Machine-learning estimates, not calculations

Crystal  Theory  Remark  Work of separation [J/m²]
P63/mmc Ru2B3(10-10) on P42/mnm MgF2(110)  ML-estimated r²SCAN+rVV10  this method failed a lab check: work of separation  0.78
orthorhombic SrZrO3(010)/tetragonal Cu2CdSnS4(001)  ML-estimated r²SCAN+rVV10  -  0.89
hexagonal MoS2(0001)/hexagonal K3Bi(10-10)  ML-estimated r²SCAN+rVV10  -  0.35
rhombohedral BiAlO3(11-20)/rhombohedral RbSmO2(10-14)  ML-estimated r²SCAN+rVV10  -  1.21
orthorhombic CaTi2O4(001)/D022 NbGa3(101)  ML-estimated r²SCAN+rVV10  -  1.53
tetragonal CuGaS2(110)/γ-Sr2GeSe4(100)  ML-estimated r²SCAN+rVV10  -  0.7
hexagonal Co(10-10)/tetragonal Sn(110)  ML-estimated r²SCAN+rVV10  -  2.74
orthorhombic SrSnO3(001)/rhombohedral RbLuO2(0001)  ML-estimated r²SCAN+rVV10  -  0.58
Sr-terminated SrHfO3(010) covered by V(110)  ML-estimated r²SCAN+rVV10  this method failed a lab check: a work of adhesion's change between two substrates  1.47
hexagonal TaSi2(10-10)/α-Al(111)  ML-estimated r²SCAN+rVV10  -  2.85
R-3m Y2C(0001) on P-43m Cu3VS4(110)  ML-estimated r²SCAN+rVV10  this method failed a lab check: work of separation  2.22
orthorhombic TiSi(001)/B2 VTc(111)  ML-estimated r²SCAN+rVV10  -  4.08
P63/mmc Zr(0001) on Immm V3B4(112)  ML-estimated r²SCAN+rVV10  -  4.46
cubic ScSb(100)/rhombohedral Bi(01-12)  ML-estimated r²SCAN+rVV10  -  0.55
trigonal Co2AlSi2(0001)/NaCl-type ErAs(100)  ML-estimated r²SCAN+rVV10  -  1.48
Fm-3m Al(100) on P21/m Bi2In4S9(100)  ML-estimated r²SCAN+rVV10  this method failed a lab check: work of separation  0.58
hexagonal Co(0001)/bcc V(111)  ML-estimated r²SCAN+rVV10  -  4.7
tetragonal MoO2(101)/fluorite ThO2(110)  ML-estimated r²SCAN+rVV10  this method failed a lab check: work of separation  1.3
I4/mcm Fe2B(101) on Pm-3n V3Sb(100)  ML-estimated r²SCAN+rVV10  -  4.01
Li-terminated LiAlO2(101) covered by Hf(0001)  ML-estimated r²SCAN+rVV10  this method failed a lab check: a work of adhesion's change between two substrates  1.46
rhombohedral RbHoS2(10-14)/monoclinic As2Se3(010)  ML-estimated r²SCAN+rVV10  -  0.34
orthorhombic ZrGe2(010)/orthorhombic Pb2OClF(010)  ML-estimated r²SCAN+rVV10  this method failed a lab check: work of separation  0.89
orthorhombic Pd3Te2(010)/cubic LaZn(110)  ML-estimated r²SCAN+rVV10  -  2.39
trigonal TiTe2(0001)/MAX-phase Zr2InN(10-10)  ML-estimated r²SCAN+rVV10  -  1.05